{"formula": "MgPtCo2", "sg": "Cmcm", "xc": "ML-r²SCAN", "light transmittance τv of a 10 nm layer [%]": 23.0}
{"formula": "LaRh₂Ge₂", "sg": "Fddd", "xc": "ML-r²SCAN", "light transmittance τv of a 10 nm layer [%]": 33.5}
{"formula": "SrMg2Ga5PdPt5", "sg": "P4/mmm", "xc": "ML-r²SCAN", "light transmittance τv of a 10 nm layer [%]": 31.5}
{"formula": "Sc₈CoPd₂", "sg": "C2/m", "xc": "ML-r²SCAN", "light transmittance τv of a 10 nm layer [%]": 29.6}
{"formula": "Ba₂MgSn₄Al₃", "sg": "P-4m2", "xc": "ML-r²SCAN", "light transmittance τv of a 10 nm layer [%]": 17.2}
{"formula": "Y₁₈Po₂TeRh₁₅", "sg": "Immm", "xc": "ML-r²SCAN", "light transmittance τv of a 10 nm layer [%]": 41.6}
{"formula": "NbTi", "sg": "P4/nmm", "xc": "ML-r²SCAN", "light transmittance τv of a 10 nm layer [%]": 24.0}
{"formula": "Sr₂Pd₃Sb", "sg": "R-3m", "xc": "ML-r²SCAN", "light transmittance τv of a 10 nm layer [%]": 37.6}
{"formula": "TiPd₅In₂", "sg": "I4/mmm", "xc": "ML-r²SCAN", "light transmittance τv of a 10 nm layer [%]": 13.1}
{"formula": "ScHfZrAl", "sg": "Pmmm", "xc": "ML-r²SCAN", "light transmittance τv of a 10 nm layer [%]": 23.3}
{"formula": "YRhGe", "sg": "P21/c", "xc": "ML-r²SCAN", "light transmittance τv of a 10 nm layer [%]": 26.1}
{"formula": "Y₃Mg₁₅ScZnSn₂", "sg": "P-6m2", "xc": "ML-r²SCAN", "light transmittance τv of a 10 nm layer [%]": 21.1}
{"formula": "Hf₂Sc₃Ga₃Cu₆Ir₂", "sg": "P4₂/mmc", "xc": "ML-r²SCAN", "light transmittance τv of a 10 nm layer [%]": 23.8}
{"formula": "Y₂NiRh", "sg": "P2₁/m", "xc": "ML-r²SCAN", "light transmittance τv of a 10 nm layer [%]": 21.1}
{"formula": "Cu₂AuZn₂", "sg": "C2/m", "xc": "ML-r²SCAN", "light transmittance τv of a 10 nm layer [%]": 43.7}
{"formula": "Sc4NiRh2", "sg": "R-3m", "xc": "ML-r²SCAN", "light transmittance τv of a 10 nm layer [%]": 36.4}
{"formula": "Sm₂Ni₂Ge₅Rh₁₂", "sg": "P-1", "xc": "ML-r²SCAN", "light transmittance τv of a 10 nm layer [%]": 20.4}
{"formula": "La₄RhPCa₂", "sg": "P2/m", "xc": "ML-r2SCAN+rVV10", "light transmittance τv of a 10 nm layer [%]": 42.1}
{"formula": "V₂Rh₅Ga", "sg": "Pbam", "xc": "ML-r²SCAN", "light transmittance τv of a 10 nm layer [%]": 8.19}
{"formula": "ZrPd₂Zn₁₀", "sg": "Fmmm", "xc": "ML-r²SCAN", "light transmittance τv of a 10 nm layer [%]": 28.1}
{"formula": "Y2Ga3FeCoSi3", "sg": "P4/mmm", "xc": "ML-r²SCAN", "light transmittance τv of a 10 nm layer [%]": 23.1}
{"formula": "Ca₂₁Zr₂TiSi₂Ge₁₈", "sg": "P-3", "xc": "ML-r²SCAN", "light transmittance τv of a 10 nm layer [%]": 27.2}
{"formula": "ZrIr₃Se₂O₆", "sg": "Pmmn", "xc": "ML-r2SCAN+rVV10", "light transmittance τv of a 10 nm layer [%]": 53.7}
{"formula": "Ba₅Al₅As₂Ru₃", "sg": "C2/m", "xc": "ML-r²SCAN", "light transmittance τv of a 10 nm layer [%]": 36.7}
{"formula": "Mg₆In₁₀Ga₅Ag₁₁", "sg": "Amm2", "xc": "ML-r²SCAN", "light transmittance τv of a 10 nm layer [%]": 17.2}
{"formula": "ScV₅Mo₄C₇", "sg": "C2/m", "xc": "ML-r²SCAN", "light transmittance τv of a 10 nm layer [%]": 22.2}
{"formula": "Ti₅B₂P", "sg": "I4/mcm", "xc": "ML-r²SCAN", "light transmittance τv of a 10 nm layer [%]": 26.2}
{"formula": "BaSrZn₂₂Au₂", "sg": "C2/m", "xc": "ML-r²SCAN", "light transmittance τv of a 10 nm layer [%]": 14.3}
{"formula": "Pd₂ZrGa", "sg": "Pmmn", "xc": "ML-r²SCAN", "light transmittance τv of a 10 nm layer [%]": 23.2}
{"formula": "Ta16AlGa3As4C8", "sg": "P-6m2", "xc": "ML-r²SCAN", "light transmittance τv of a 10 nm layer [%]": 22.7}
{"formula": "SrIr₃Pt₄", "sg": "P4/mmm", "xc": "ML-r²SCAN", "light transmittance τv of a 10 nm layer [%]": 17.9}
{"formula": "Mg₂ZrAl", "sg": "P4/mmm", "xc": "ML-r²SCAN", "light transmittance τv of a 10 nm layer [%]": 27.4}